1. amorphous 73.4SiO₂-16.5Al₂O₃-10.1B₂O₃ (mol%): ML-r2SCAN+rVV10 (remark: a learned potential made the glass) ΔEf -2.93 eV per atom